Estimates, from a fitted model

Each compound, then its ML-estimated lattice thermal conductivity [W/(m K)]
HfZn2Sb2 | 2.24
Nb0.688Ti0.172CoSb | 3.85
CuIn0.7Ge0.3S2 | 3.88
Sb6NiIr | 3.41
Si0.05Hf2.95N4 | 4.87
Ca5Ga2Sb6 | 1.20
TiGeOs2 | 12.4
Sm2SnS5 [Pbam, No. 55] | 1.84
Cr1.3Fe0.7As | 5.5
NdNi0.36Rh0.36Bi2.14 | 1.14
Cu0.981Tl0.02Ga4.386Se8.613 | 3.90
Tb4SiMg | 2.39
CoSi0.9Ge0.1 | 6.8
Ag0.8InZn0.2Se2 [I-42d] | 0.69
ordered Mg0.25Zn2.75Sb0.5As1.5 | 1.25
GaSeTe | 1.94
Nb0.86Co0.99Ni0.01Sb [F-43m, No. 216] | 4.31
FeP7 | 20.9
K6Ba3Zn6Sb8 | 0.92
RuCdSb6 | 1.42
Ta0.81Co0.8Fe0.2Sb | 2.41
ScAgSe2 [Fm-3m, No. 225] | 0.88
CoRuP | 6.8
CrSn2Pd2Ru4 | 3.25